Surrogate-model predictions

Compound & Symmetry & System & Method & Remark & Result \\
\hline
HfO2 & Pca21 & Ca on Hf's site next to N on O's site & ML-estimated HSE06 & shallow levels aren't counted & (+1/0) charge transition level above the VBM 2.14 eV \\
2H-MoS$_{2}$ & - & Re–Ta defect pair (Re$_{Mo}$–Ta$_{Mo}$) & surrogate HSE06 & - & association energy for Re$_{Mo}^{•}$ + Ta$_{Mo}$′ ⇌ (Re$_{Mo}$–Ta$_{Mo}$)$^{×}$ (energy released on pairing) 0.36 eV \\
Si & - & N–Si defect pair (N$_{Si}$–Si$_{i}$) & ML-estimated HSE06 & - & association energy for N$_{Si}^{×}$ + Si$_{i}^{•}$ ⇌ (N$_{Si}$–Si$_{i}$)$^{•}$ (energy released on pairing) 3.59 eV \\
theta-Al$_{2}$O$_{3}$ & - & Hf–Mn defect pair (Hf$_{Al}$–Mn$_{Al}$) & ML-estimated HSE06 & shallow levels aren't counted & (+1/0) charge transition level below the CBM 3.95 eV \\